Formula; Symmetry; Case; Method; Remark; Result
HfCo on amorphous SiO2; -; -; ML-r²SCAN; a learned potential made the glass; unrelaxed work of separation 2.39 J m⁻²
a-Pr0.9Ti0.1O1.55 in contact with gallium nitride; -; -; ML-r2SCAN with hybrid band edges; "a learned potential made the glass; this method failed a lab check; 4f levels left out"; conduction band offset (Pr0.9Ti0.1O1.55 relative to GaN) 1.61 eV
monolayer tin selenide in contact with Nb2CS2; -; -; ML-r2SCAN+rVV10 with HSE06 band edges; this method failed a lab check; Schottky barrier height for electrons 1.57 eV
Ti3O3N2; Cmcm; Tm on Ti's site; ML-r2SCAN with HSE06 band edges; "further charges may be stable; 4f levels left out"; (0/1-) CTL above the VBM 0.26 eV
Ag7Ru12O24; P-1, #2; neutral oxygen-site vacancy, O-rich chemical potentials; ML-r²SCAN; -; E_form 3.04 eV
ZrF4; P2_1/c, #14; aluminum substitutional on zirconium, in the growth regime where the defect forms most readily; ML-r2SCAN with HSE06 band edges; further charges may be stable; defect formation energy at mid-gap 1.40 eV
Nd2CdGe2; P4/mbm, #127; interchange of one Cd atom and one Ge atom, charge: 0; ML-r²SCAN; -; formation energy of a close antisite pair 1.44 eV
Ba3SO6; R-3, #148; -; ML-r²SCAN; -; effective hole mass 4.6 m0
Hf3H7FeI2O2S; P2_1/c, #14; -; ML-HSE; -; predicted energy gap 1.55 eV
La2Sb2Te3Se3; C2, #5; -; ML-r2SCAN+rVV10; -; CBM effective mass 0.32 m0
Ca2SiO4; Pnma, #62; -; ML-HSE; -; high-frequency relative permittivity 2.72
a-Ga15Sb5S51Te29; -; -; ML-r2SCAN+rVV10; a learned potential made the glass; Young's modulus of elasticity 23.5 GPa